formula, symmetry, method, G-modulus [GPa]
Fe4CoAl5, P4/mmm, ML-r²SCAN, 95
Th₂H₃C₂N₃, Cmmm, ML-r2SCAN+rVV10, 39.3
HfNiCuIn, F-43m, ML-r2SCAN+rVV10, 62
CaAg₂BiSb, P2₁/m, ML-r2SCAN+rVV10, 17.6
TiTa₆Ru₅, Cmmm, ML-r²SCAN, 88
NaGeN, P63mc, ML-r2SCAN+rVV10, 54
Li₄BaAs₂, R-3m, ML-r2SCAN+rVV10, 30.6
TaNbSnO₄, P-1, ML-r²SCAN, 52
ZnIn₃SnP₅, Cm, ML-r2SCAN+rVV10, 36.7
ordered Sr₀.₈Ca₀.₂Cd, P4/mmm, ML-r²SCAN, 16.2
NaBaBiWO₆, P2₁/m, ML-r²SCAN, 26.7
HfRe₃N₆, Cmc2₁, ML-r²SCAN, 125
Al3Cd10Ga2Ag5Se20, P1, ML-r2SCAN+rVV10, 15.2
Li₂BeZnSiTe₅, P-1, ML-r2SCAN+rVV10, 15.0
SrCu3In4, P4/mmm, ML-r²SCAN, 29.1
CrNi₆Rh, P4/mmm, ML-r²SCAN, 100